Neural-network predictions (not simulated directly).

compound; space group; case; functional; remark; result
Sc2Pd4GaY; C2/m; -; ML-r2SCAN; -; formation energy -0.90 eV/atom
fcc Pt(111) on top of rhombohedral RbTbSe2(10-14); -; -; ML-r2SCAN+rVV10 with HSE06 band edges; "this method failed a lab check; 4f levels left out"; electron barrier 1.20 eV
AlPO4(10−12) with a K(110) overlayer; -; -; ML-r2SCAN+rVV10 with HSE06 band edges; -; electron barrier 1.36 eV
ZnCAs2; R-3m; -; ML-HSE06; -; predicted band gap 0.00 eV
V3Au gate on amorphous SiO2; -; -; ML-r2SCAN; a learned potential made the glass; unrelaxed work of separation 0.93 J/m²
PuUSbS2; I-42d; -; ML-HSE06; -; predicted band gap 0.00 eV
BaSrZnP2(112); Cmc2_1; from the bulk band edges; ML-r2SCAN; -; ionization energy 3.07 eV
AlxIn1−xSb (x = 0.3125)/In0.0625Ga0.9375As0.3125Sb0.6875 heterostructure on InP(001); -; -; ML-HSE06 + spin-orbit coupling; this method failed a lab check; hole barrier from the first layer into the second 0.33 eV
ZnCd7Ga8Te8As8; P3m1; -; ML-r2SCAN+rVV10; -; bulk modulus 54 GPa
Sc2TeS; P63/mmc; (10-12) surface; ML-r2SCAN; -; surface energy 0.88 J/m2
amorphous Sn54Ba26P14B6 oxide; -; -; ML-r2SCAN+rVV10; a learned potential made the glass; formation energy -2.25 eV/atom
ZnMn2CrO6; P1; -; ML-HSE06; -; predicted band gap 1.64 eV
RhO2/H-terminated diamond(100) interface; -; -; ML-r2SCAN with HSE06 band edges; this method failed a lab check; electron barrier 4.91 eV
VS2/TiS3 monolayer contact; -; -; ML-r2SCAN+rVV10 with HSE06 band edges; this method failed a lab check; electron barrier 0.80 eV
C3Ir7; C2/m; (11-2) surface; ML-r2SCAN; -; adsorption energy of O by r2SCAN 0.04 eV
InICl2; C2/m; -; ML-r2SCAN+rVV10; -; mean electron effective mass 0.64 m_e
PrAu3C3; R3m; -; ML-r2SCAN+rVV10; -; shear modulus 36.8 GPa
MnBi3; P6_3/mmc; Bi diffusion via vacancies, path: the easiest; ML-r2SCAN on a learned potential's paths; -; migration barrier 0.32 eV
CdInSbSe; Pmn2_1; -; ML-r2SCAN; -; shear modulus 18.6 GPa
Al(110)/SnS monolayer contact; -; -; ML-r2SCAN+rVV10; -; unrelaxed work of separation 0.94 J/m²
P6322 Ni3N(0001) on I-42d AgInSe2(110); -; -; ML-r2SCAN+rVV10 with HSE06 band edges; this method failed a lab check; electron barrier -0.34 eV
hexagonal Tc(0001) on top of chalcopyrite AgGaTe2(101); -; -; ML-r2SCAN+rVV10 with HSE06 band edges; this method failed a lab check; electron barrier 0.51 eV
Li6MgO4; P42/nmc; -; ML-r2SCAN; -; shear modulus 64 GPa
C11H16O8; P2_1; -; ML-r2SCAN+rVV10; -; predicted band gap 4.73 eV